Estimates from a network trained on simulations for real and hypothetical materials (not first-principles results):

formula, space group, system, theory, remark, result
Ca8Bi2TeS10, R3m, -, ML-r2SCAN, -, hole mass 0.61 m_e
interface between crystalline Nb3TaN4 and Al2O3, -, -, ML-r2SCAN, a learned potential made the glass; this method failed a lab check, effective work function 4.88 eV
Pd2BaSe3, P-3m1, -, ML-r2SCAN, -, shear modulus 16.7 GPa
amorphous B71Si29 at 2.350 g/cm³, -, -, ML-r²SCAN+rVV10, a learned potential made the glass, formation energy 0.28 eV/atom
"junction between GaAs and In0.0625Al0.9375As0.375P0.625, strained to GaAs (001)", -, -, ML-HSE06 + SOC, this method failed a lab check, electron barrier from the first layer into the second -0.13 eV
orthorhombic Ga4Au5Ca2, Fmmm, -, ML-r2SCAN, -, plasma frequency 4.50 eV
tetragonal In5CoSr, P4/mmm, -, ML-r2SCAN, -, resistivity at 300 K 19.3 μΩ cm
amorphous NaTe (atomic ratio Na:Te = 9:91), -, -, ML-r²SCAN with HSE06's shift, a learned potential made the glass; this method failed a lab check, estimated Tauc gap 0.52 eV
trigonal Ir8O, P-3m1, (10-13) facet, ML-r2SCAN, -, surface energy 2.07 J/m2
cubic HfB12(100)/wolframite InNbO4(010) stack, -, -, ML-r²SCAN+rVV10, this method failed a lab check, work of separation 2.36 J/m²
trigonal Ta2CSe, P-3m1, (10-13) facet, ML-RPBE, -, adsorption energy of CO by RPBE -1.09 eV
monoclinic zinc metasilicate, C2/c, substitutional Li impurity at the Zn site (LiZn), ML-DD-RSH-CAM, further charges may be stable, transition level above valence band (0/-1) 2.50 eV